Machine-learning estimates, not calculations

ML-estimated HSE06 predicts that the 1NN complex of Ca substituting for Si with Se at a site normally held by O in α-quartz SiO2 (remark: shallow levels aren't counted) has a thermodynamic charge transition level (0/-1) from the valence band of 3.78 eV.

ML-predicted HSE06 predicts that the C_i-H_i pair in wurtzite GaN (space group P63mc) (remark: shallow levels aren't counted) has a ε(+1/0) referenced to the valence band edge of 2.12 eV.

ML-HSE06 gives Na substituting for Al with one C atom in an interstitial position as its nearest neighbour in wurtzite AlN (remark: shallow levels aren't counted) a transition level above valence band (+3/+2) of 0.67 eV.

ML-HSE06 predicts that the 1NN complex of one Sc atom in place of a host Si atom with substitutional Mo on the Si site in 4H-SiC (remark: shallow levels aren't counted) has a transition level above valence band (+1/0) of 1.19 eV.